Estimates, from a fitted model

For each compound: ML-estimated thermal conductivity κ [W/(m K)]; ML-estimated compression modulus [GPa]; ML-estimated Young's modulus [GPa]; ML-estimated characteristic Debye temperature [K]; ML-estimated indentation hardness [GPa]
Cu3NbS1.7Se2.3, 2.74 42 64 262 3.39
BeAs, 12.6 90 159 481 6.7
MgSnP2, 7.8 63 74 346 4.84
CuBCl2O, 1.28 21 27.6 224 2.52
LiGd(MoO4)2, 2.63 90 82 342 4.18
rhombohedral Bi2Te2.5S0.5 (R-3m), 1.02 37 49.0 164 0.96
Sc0.3Yb1.7Si2O7, 4.00 150 191 508 10.6
YbMg2Ga2, 31.6 51 75 275 3.41
Pna21 Mg0.2Ca0.8SiN2Yb0.02O0.03, 7.5 150 220 720 14.7
Yb3Dy5O12, 4.03 150 183 391 9.8
Ga2O2.88Sb0.12, 6.6 180 195 524 12.7
Sb4Se3, 0.88 43 50 192 1.06
monoclinic Li3Bi7Sn (P21/m), 9.5 37 32.4 127 1.07
Y8Ga2CoIO18, 2.04 150 159 456 8.8
Ca0.8Sr0.2F2, 4.26 79 99 468 1.90
Cu3NbS3.69Se0.31, 3.16 44 64 289 3.45
KAg7W5O2, 8.7 150 151 242 4.89
Cd5P3, 2.45 64 63 221 2.14
cubic Tl3NbSe4 (I-43m), 0.330 24 21.5 116 0.92
KAg5Te3, 0.210 36 29.5 137 0.57
Lu2SiCl2, 2.84 36 56 224 3.33
ScNiP, 6.8 150 230 532 8.2
rhombohedral MnBi1.06Sb0.94Te4 (R-3m), 1.16 31 45.4 161 0.95
magnesium germanium diarsenide, 8.4 63 71 296 5.5
ordered Cs0.5Li0.5Br, 0.60 16 21.1 158 0.280
ErS2, 2.57 90 120 305 4.27
Ag3YbS4, 0.79 64 46.4 189 1.27
Ba3Sr3Ti3SiO10, 1.32 100 137 375 7.8
Au2Se3, 1.28 32 35.7 149 1.13
Yb2Zr2O7, 2.51 180 243 506 13.9
Ho1.97Ni0.03O3, 7.5 150 179 395 9.1
HfFe0.08Co0.92Sb, 8.4 150 203 336 8.4